KV2S5 (space group P2_1/m) | ML-DFT (PBEsol) | predicted energy gap 0.00 eV